Predictions of a model fitted to DFT for possibly hypothetical materials (not first-principles results):

When a-As₃₇Sb₁₂Se₅₁ (at.%) is calculated with ML-r²SCAN with HSE06's shift (remark: a learned potential made the glass; this method failed a lab check), the estimated Tauc-plot optical bandgap is 1.4 eV.

When the LaLi₂O₇Ta₂(112) surface in I4/mmm is calculated with ML-r²SCAN, the electron work function is 2.4 eV.

We ran ML-r²SCAN+rVV10 on amorphous Ba37Ti27Ge23P13 oxide (remark: a learned potential made the glass) and found that its ΔE_form is -2.9 eV per atom.

We ran ML-r²SCAN on BeGe₇In₈O₇Si in R3m and found that its estimated E_gap is 0.0 eV.

When a Co₃La/a-SiO₂ gate stack is calculated with ML-r²SCAN (remark: a learned potential made the glass; this method failed a lab check), the metal gate effective work function is 3.1 eV.

When the GeTi₃(110) surface in I4̄ is calculated with an ML model of the study of adsorption in HSE06+D4 (starting from r²SCAN's structures), the energy of adsorption of OH from the D4-corrected HSE06 hybrid functional is -2.4 eV.

We ran ML-r²SCAN on Pd and Th on each other's sites in Th3Pd2Ge4 in C2/m (charge: 0) and found that its defect formation energy E_form of a closely spaced antisite pair is 3.2 eV.

We ran ML-r²SCAN on Ba₂Be₃Cl₆F₁₂Sr in R3̄m and found that its formation energy from the elements is -2.9 eV per atom.

We ran ML-r²SCAN+rVV10 on Na2GdSc3Se6 in I4mm (remark: without LO-TO splitting) and found that its highest optical phonon frequency at Γ is 262 1/cm.

We ran ML-r²SCAN on Zr6SnSb2 in P-62m and found that its bulk modulus K is 114 GPa.

When Sc2Mn2O7 in Fd-3m is calculated with ML-PBEsol+U, the total (electronic + ionic) dielectric constant is 28.

We ran ML-r²SCAN on a-(La₂O₃)₀.₃₃₃(HfO₂)₀.₄₆₇(TiO₂)₀.₂ (remark: a learned potential made the glass) and found that its static relative permittivity is 23.

When BaCdS₁₀SiTh₃ in R32 is calculated with ML-r²SCAN, the clamped-ion dielectric permittivity ε(∞) is 6.2.

When amorphous Fe54Ta46 oxide is calculated with ML-r²SCAN (remark: a learned potential made the glass), the static relative permittivity is 17.

When AgAuCuTe₆Y₃ in P3 is calculated with ML-r²SCAN, the shear modulus G is 19 GPa.

When FeSi₂Th in P2₁/m is calculated with ML-r²SCAN, the shear modulus G is 75 GPa.

We ran ML-r²SCAN+U on MnSi2B2O8 in P21 and found that its estimated E_gap is 4.9 eV.

When C₄Ga₄GeSi₆ in P2₁/m is calculated with ML-r²SCAN, averaged at 300 K, over all directions, the avg. mh* is 0.4 m0.

We ran ML-r²SCAN on a dilute Zr solute in Al in Im-3m and found that its heat of solution ΔH_sol from the pure element is -1.2 eV.

We ran ML-HSE06 on a learned potential's paths on vacancy-mediated silver self-diffusion in AgH₃C₅O₃S in P1̄ (ion charge: 1, path: the easiest) and found that its diffusion energy barrier is 0.7 eV.

When Pt₄SnZn₆ in P6̄m2 is calculated with ML-r²SCAN, the formation energy from the elements is -0.4 eV per atom.

When the Ga(010)/ML MoS₂ junction is calculated with ML-r²SCAN+rVV10 with HSE06 band edges (remark: this method failed a lab check), the electron barrier height is 0.5 eV.

When Sb vacancy in HoNiSb in F-43m is calculated with ML-DD-RSH-CAM (remark: further charges may be stable; 4f levels left out), the charge-state transition level (+/0) referenced to the VBM is 0.2 eV.

When CCoY in Pmmm is calculated with ML-r²SCAN, quasi-harmonic to first order, the average linear CTE at room temperature (r2SCAN) is 6 ×10⁻⁶ K⁻¹.